Machine-learning estimates, not calculations

CsCl-type TmTl (110) deposited on cubic rubidium bromide (100) by ML-estimated r2SCAN+rVV10 (remark: this method failed a lab check: work of separation) → work of separation 0.4 J/m²
rock-salt indium monotelluride (110) deposited on cubic TmAu (111) by ML-estimated r2SCAN+rVV10 → work of separation 2 J/m²
orthorhombic calcium chloride (100) deposited on PbFCl-type barium hydride chloride (001) by ML-estimated r2SCAN+rVV10 → work of separation 0.2 J/m²
orthorhombic Fe₃Al₂Si₄ (021) deposited on tetragonal Mn₂Au (001) by ML-estimated r2SCAN+rVV10 → work of separation 3.5 J/m²
Pnma BiF3(101) on Pnma MoO3(100) by ML-estimated r2SCAN+rVV10 → work of separation 0.2 J/m²
Pm-3m TmMg(100) on P63/mmc Ti2AlC(0001) by ML-estimated r2SCAN+rVV10 → work of separation 3 J/m²
P6/mmm ThIr5(10-10) on I4/mmm TiH2(101) by ML-estimated r2SCAN+rVV10 → work of separation 3.3 J/m²
body-centered tetragonal indium (101) deposited on orthorhombic Ti₃B₄ (001) by ML-estimated r2SCAN+rVV10 → work of separation 2.6 J/m²
cubic titanium nitride (100) deposited on hexagonal Nb₃Se₄ (101̄0) by ML-estimated r2SCAN+rVV10 → work of separation 1.3 J/m²
tetragonal niobium phosphide (001) deposited on tetragonal magnesium fluoride (101) by ML-estimated r2SCAN+rVV10 (remark: this method failed a lab check: work of separation) → work of separation 1 J/m²
L10 platinum manganese (101) deposited on cubic SiC₂N₄ (111) by ML-estimated r2SCAN+rVV10 (remark: this method failed a lab check: work of separation) → work of separation 1.2 J/m²
Fm-3m PbS(100) on F-43m GaAs(100) by ML-estimated r2SCAN+rVV10 → work of separation 0.8 J/m²
orthorhombic yttrium monosilicide (001) deposited on tetragonal barium tungstate (101) by ML-estimated r2SCAN+rVV10 (remark: this method failed a lab check: work of separation) → work of separation 1 J/m²
orthorhombic dinickel germanide (100) deposited on tantalum nitride (101̄0) [P6̄m2] by ML-estimated r2SCAN+rVV10 → work of separation 1.7 J/m²
tetragonal barium ditelluride (100) deposited on orthorhombic tin sesquisulfide (001) by ML-estimated r2SCAN+rVV10 → work of separation 0.4 J/m²
P6/mmm BaAg5(0001) on Pm-3m BaMoO3(111) by ML-estimated r2SCAN+rVV10 → work of separation 2.1 J/m²
orthorhombic AlInN₂ (100) [wurtzite (11-20)] deposited on orthorhombic strontium zinc oxide (001) by ML-estimated r2SCAN+rVV10 → work of separation 2.5 J/m²
Pnma LaScO3(001) on F-43m ZnSe(100) by ML-estimated r2SCAN+rVV10 → work of separation 0.9 J/m²
rhombohedral alumina (011̄2) deposited on scheelite-type SrZnF₄ (101) by ML-estimated r2SCAN+rVV10 → work of separation 1.8 J/m²
hexagonal rhenium (101̄0) deposited on tetragonal barium molybdate (101) by ML-estimated r2SCAN+rVV10 (remark: this method failed a lab check: work of separation) → work of separation 0.8 J/m²
fcc thorium (111) deposited on tetragonal yttrium phosphate (100) by ML-estimated r2SCAN+rVV10 (remark: this method failed a lab check: work of separation) → work of separation 1.2 J/m²
Cmcm TaB(111) on P-43m Cu3VS4(110) by ML-estimated r2SCAN+rVV10 (remark: this method failed a lab check: work of separation) → work of separation 1.8 J/m²
cobalt aluminide (110) on top of molybdenum disilicide (101) by ML-estimated r2SCAN+rVV10 (remark: this method has passed no lab check, and failed one on pairs that react) → work of separation 4.2 J/m²
C15 ScNi₂ (110) deposited on rock-salt potassium iodide (100) by ML-estimated r2SCAN+rVV10 (remark: this method failed a lab check: work of separation) → work of separation 0.7 J/m²